Machine-learning estimates, not calculations

Within ML-estimated r2SCAN+rVV10, the AuSn4(110)/NbRu(110) interface is found to have a work of separation of 2.71 J/m².
the LaCd(111)/KO(111) interface was studied in ML-estimated r2SCAN+rVV10 (remark: this method failed a lab check: work of separation), where its work of separation equals 0.92 J/m².
Within ML-estimated r2SCAN+rVV10, the Re(0001)/Nb3Ge(111) interface is found to have a work of separation of 4.16 J/m².
the Ir(100)/NiSi2(111) interface was studied in ML-estimated r2SCAN+rVV10, where its work of separation equals 4.75 J/m².
the Pt3Ge2(100)/PbI2(0001) [4H polytype] interface was studied in ML-estimated r2SCAN+rVV10 (remark: this method failed a lab check: work of separation), where its work of separation equals 0.62 J/m².
Within ML-estimated r2SCAN+rVV10, Im-3m Ta(110) on Fm-3m Pd(110) is found to have a work of separation of 5.43 J/m².
the ScPd3(111)/Mg2Sn(111) interface was studied in ML-estimated r2SCAN+rVV10 (remark: this method failed a lab check: work of separation), where its work of separation equals 1.95 J/m².
the ZrN(100)/Al(100) interface was studied in ML-estimated r2SCAN+rVV10, where its work of separation equals 1.75 J/m².
Within ML-estimated r2SCAN+rVV10, the CoPt(001)/TiGe2(010) interface is found to have a work of separation of 3.83 J/m².
Within ML-estimated r2SCAN+rVV10, the SrHg(111)/La2Pd2O5(110) interface (remark: this method failed a lab check: work of separation) is found to have a work of separation of 1.8 J/m².
Within ML-estimated r2SCAN+rVV10, Pm-3m ThTe(111) on P3221 SiO2(10-10) (remark: this method failed a lab check: work of separation) is found to have a work of separation of 3.23 J/m².
Within ML-estimated r2SCAN+rVV10, the ThO2(110)/GeSe(001) interface is found to have a work of separation of 0.85 J/m².
the ScPt(110)/Hf5Ge3(10-10) interface was studied in ML-estimated r2SCAN+rVV10, where its work of separation equals 3.44 J/m².
Within ML-estimated r2SCAN+rVV10, the NdSb(100)/W5Si3(100) interface is found to have a work of separation of 1.85 J/m².
Within ML-estimated r2SCAN+rVV10, a Ga(010) coating on brookite-type TiO2(001) (remark: this method failed a lab check: a work of adhesion's change between two substrates) is found to have a work of separation of 0.75 J/m².
the SiC2N4(100)/CsHgF3(100) interface was studied in ML-estimated r2SCAN+rVV10, where its work of separation equals 0.6 J/m².
Within ML-estimated r2SCAN+rVV10, the ThN(100)/CaAg(001) interface is found to have a work of separation of 1.32 J/m².
the NiSi2(111)/TiIr3(100) interface was studied in ML-estimated r2SCAN+rVV10, where its work of separation equals 4.59 J/m².
Within ML-estimated r2SCAN+rVV10, the LaMg2(111)/tetragonal ZrO2(101) interface (remark: this method failed a lab check: work of separation) is found to have a work of separation of 1.43 J/m².
Within ML-estimated r2SCAN+rVV10, the NiAl(110)/In(101) interface is found to have a work of separation of 1.79 J/m².
the Pd4S(100)/SnSe(100) [Pnma] interface was studied in ML-estimated r2SCAN+rVV10 (remark: this method failed a lab check: work of separation), where its work of separation equals 1.76 J/m².
Within ML-estimated r2SCAN+rVV10, the BAs(111)A/Ba2NF(01-12) interface is found to have a work of separation of 0.53 J/m².
Within ML-estimated r2SCAN+rVV10, the PdSb2(110)/HfB2(10-11) interface is found to have a work of separation of 2.46 J/m².
Within ML-estimated r2SCAN+rVV10, the TbAs(100)/Sr2Nb2O7(010) interface (remark: this method failed a lab check: work of separation) is found to have a work of separation of 0.72 J/m².